B4 Cu1 Th1 in Cmmm, orthorhombic
functional: ML-DFT (r2SCAN)
estimated electronic band gap: 0.00 eV

PdTe on Si(110), with segregated B
functional: ML-DFT (r2SCAN)
specific interface energy γi: 0.54 J m-2

AmGaSe3 in I-4, Zr substitutional on Am, in the growth regime where the defect forms most readily
functional: ML-r2SCAN with HSE06 band edges
remark: further charges may be stable
midgap formation energy: 1.01 eV

Nb1 O3 Ti1(0001) surface in R-3, rhombohedral, from the bulk band edges
functional: ML-r2SCAN+U
ionization potential: 3.89 eV

monolayer PtSe2 on AuAl2(111)
functional: ML-r2SCAN+rVV10
Wad (unrelaxed): 0.91 J m-2

Au2 O2 Sr1 in I41/amd, tetragonal, Vac_O⁰ center, O-rich
functional: ML-r2SCAN+rVV10
defect formation enthalpy ΔHf: 2.70 eV

Ti0.5Nb0.5O1.93N0.21–4H-SiC interface
functional: ML-r2SCAN with hybrid band edges
remark: a learned potential made the glass; this method failed a lab check
electron injection barrier: -0.50 eV

Al1 Cu2 Hf1(211) surface in Fm-3m, cubic
functional: ML-DFT (PBEsol)
WF: 4.03 eV